Crystal & Space group & Functional & Predicted SOC-corrected band gap [eV] \\
\hline
Pt2NiSn & I4/mmm & ML-r2SCAN & 0.0 \\
BaHfGa2SnPb2Br14 & P-1 & ML-r²SCAN+rVV10 & 2.5 \\
lanthanum hafnate (La2Hf2O7) & Fd-3m & ML-r2SCAN & 4.7 \\
Nb2W3Sb2 & R3m & ML-r2SCAN & 0.0 \\